| Crystal | Functional | Remark | Result |
|---|---|---|---|
| a-SiO2/a-HfO2 interface with Ga–Tm oxide interlayer (cation ratio 50:50) | ML-r²SCAN | a learned potential made the glass; this method failed a lab check; the HfO2 is largely crystalline | ΔV_th -0.078 V |
| crystalline Ta on amorphous HfSiO4 | ML-r²SCAN | a learned potential made the glass | work of separation W_sep without relaxation 2.56 J/m2 |